Estimates for ideal, clean interfaces

{"formula": "Ca(111) on Ni2Si(101) (Co2Si structure)", "xc": "ML-r2SCAN+rVV10", "remark": "this method has passed no lab check, and failed one on pairs that react", "work of separation [J m⁻²]": 2.55}
{"formula": "Pm-3m ThRh3(100) on Pnma ThSe2(100)", "xc": "ML-r2SCAN+rVV10", "remark": "this method failed a lab check: work of separation", "work of separation [J m⁻²]": 2.57}
{"formula": "Fm-3m BaO(100) on Pnma CaTiO3(100)", "xc": "ML-r2SCAN+rVV10", "work of separation [J m⁻²]": 0.67}
{"formula": "hexagonal Mo₂GaC(0001) on cubic cobalt disilicide (110)", "xc": "ML-r2SCAN+rVV10", "work of separation [J m⁻²]": 4.87}
{"formula": "tetragonal terbium phosphate (110) on orthorhombic ScAlN₂(100) [wurtzite (11-20)]", "xc": "ML-r2SCAN+rVV10", "work of separation [J m⁻²]": 1.41}
{"formula": "Pm-3m ZrIr3(100) on P213 CoSi(100)", "xc": "ML-r2SCAN+rVV10", "work of separation [J m⁻²]": 4.67}
{"formula": "rhombohedral nickel(II) sulfide (022̄1) on orthorhombic bismuth indate (010)", "xc": "ML-r2SCAN+rVV10", "remark": "this method failed a lab check: work of separation", "work of separation [J m⁻²]": 0.93}
{"formula": "tetragonal copper dialuminide (101) on body-centered cubic tungsten(111)", "xc": "ML-r2SCAN+rVV10", "work of separation [J m⁻²]": 4.29}
{"formula": "cubic Co₂MnSi(110) on monoclinic titanium trisulfide (101̄)", "xc": "ML-r2SCAN+rVV10", "remark": "this method failed a lab check: work of separation", "work of separation [J m⁻²]": 1.8}
{"formula": "monoclinic lanthanum oxyorthosilicate (101̄) on cubic rubidium hexachlorotellurate (110)", "xc": "ML-r2SCAN+rVV10", "work of separation [J m⁻²]": 0.29}
{"formula": "cubic yttrium dihydride (110) on rhombohedral magnesium titanate (011̄2)", "xc": "ML-r2SCAN+rVV10", "remark": "this method failed a lab check: work of separation", "work of separation [J m⁻²]": 1.7}
{"formula": "tetragonal AgYTe₂(101) on orthorhombic Ag₅SbS₄(110)", "xc": "ML-r2SCAN+rVV10", "work of separation [J m⁻²]": 1}
{"formula": "Fm-3m Ag(110) on Fm-3m KBr(110)", "xc": "ML-r2SCAN+rVV10", "remark": "this method failed a lab check: work of separation", "work of separation [J m⁻²]": 0.44}
{"formula": "orthorhombic V₃B₄(001) on cubic gallium antimonide (100)", "xc": "ML-r2SCAN+rVV10", "remark": "this method failed a lab check: work of separation", "work of separation [J m⁻²]": 2.84}
{"formula": "P4/mmm CuAu(001) on P63mc CdSe(0001)A", "xc": "ML-r2SCAN+rVV10", "remark": "this method failed a lab check: work of separation", "work of separation [J m⁻²]": 1.44}
{"formula": "hexagonal manganese arsenide (101̄0) on orthorhombic cadmium diphosphide (100)", "xc": "ML-r2SCAN+rVV10", "remark": "this method failed a lab check: work of separation", "work of separation [J m⁻²]": 0.69}
{"formula": "cubic FeNi₃(111) on cubic ZrIr₃(111)", "xc": "ML-r2SCAN+rVV10", "work of separation [J m⁻²]": 4.55}
{"formula": "cubic tantalum carbide (100) on hexagonal Mo₂GaC(0001)", "xc": "ML-r2SCAN+rVV10", "work of separation [J m⁻²]": 3.88}
{"formula": "Fd-3m SrPd2(111) on Pm-3m TmIn3(111)", "xc": "ML-r2SCAN+rVV10", "work of separation [J m⁻²]": 1.94}
{"formula": "cubic potassium hexachloroplatinate (100) on tetragonal lithium hydroxide (001)", "xc": "ML-r2SCAN+rVV10", "work of separation [J m⁻²]": 0.24}
{"formula": "monoclinic Nb₂Se₃(101̄) on hexagonal yttrium disilicide (112̄0)", "xc": "ML-r2SCAN+rVV10", "work of separation [J m⁻²]": 0.62}
{"formula": "orthorhombic titanium digermanide (001) on hexagonal lanthanum fluoride selenide (0001)", "xc": "ML-r2SCAN+rVV10", "remark": "this method failed a lab check: work of separation", "work of separation [J m⁻²]": 1.15}
{"formula": "anti-ThCr2Si2-type Gd₂BiO₂(001) on cubic PtAl(100)", "xc": "ML-r2SCAN+rVV10", "work of separation [J m⁻²]": 2.49}
{"formula": "Ca(111) on V-ended VB2(0001) (aluminium diboride structure)", "xc": "ML-r2SCAN+rVV10", "remark": "this method has passed no lab check, and failed one on pairs that react", "work of separation [J m⁻²]": 2.13}
{"formula": "Ni(111) on Ru-ended RuSi(111) (caesium chloride structure)", "xc": "ML-r2SCAN+rVV10", "remark": "this method has passed no lab check, and failed one on pairs that react", "work of separation [J m⁻²]": 3.71}
{"formula": "tetragonal Pd₄Se(110) on monoclinic strontium metaniobate (010)", "xc": "ML-r2SCAN+rVV10", "remark": "this method failed a lab check: work of separation", "work of separation [J m⁻²]": 1.24}
{"formula": "Cmmm BiTi8O7(010) on R-3c AlF3(11-20)", "xc": "ML-r2SCAN+rVV10", "remark": "this method failed a lab check: work of separation", "work of separation [J m⁻²]": 0.96}
{"formula": "orthorhombic yttrium monosilicide (010) on CuAu-type NbIr(101)", "xc": "ML-r2SCAN+rVV10", "work of separation [J m⁻²]": 2.58}
{"formula": "tetragonal HfSiS(001) on tetragonal barium hydride iodide (001)", "xc": "ML-r2SCAN+rVV10", "remark": "this method failed a lab check: work of separation", "work of separation [J m⁻²]": 0.21}
{"formula": "hexagonal magnesium(0001) on CaFe2O4-type strontium yttrium oxide (100)", "xc": "ML-r2SCAN+rVV10", "remark": "this method failed a lab check: work of separation", "work of separation [J m⁻²]": 0.63}
{"formula": "stannite-type Cu₂CdGeTe₄(001) on cubic sodium chloride (100)", "xc": "ML-r2SCAN+rVV10", "work of separation [J m⁻²]": 0.23}
{"formula": "face-centered cubic rhodium(111) on monoclinic Ta₂Te₃(201̄)", "xc": "ML-r2SCAN+rVV10", "work of separation [J m⁻²]": 1.45}